Surrogate-model predictions

Compound; Symmetry; Case; Method; Pair binding energy (neutral defects, energy released on pairing) [eV]
monoclinic hafnium(IV) oxide; P2₁/c; Cu-Li pair (Cuᵢ–Li_Hf); ML-estimated HSE06; 7.24